# Surrogate-model predictions for known or invented materials (not simulated directly)

compound; space group; functional; mean electron effective mass [electron masses]
monoclinic Zr2HfO6; C2/c; ML-DFT-r2SCAN; 2.4
rhombohedral RuAg2SrBr8; R3m; ML-r2SCAN+rVV10; 6
orthorhombic GaIn4As5; Imm2; ML-r2SCAN+rVV10; 0.05
SrZnOS; Pnma; ML-DFT-r2SCAN; 0.3